These calculated values have been blurred a little, so none is exact

Q: What does approximate HSE06 give for the C_O–C_O pair in monoclinic hafnia (space group P21/c, monoclinic) (remark: C_O–C_O(+8) may not be converged; C_O–C_O(+6) may not be converged; the host may rearrange around C_O–C_O(+8); a level of C_O–C_O may be missing)?
A: The (8+/6+) charge transition level above the VBM is 0.41 eV.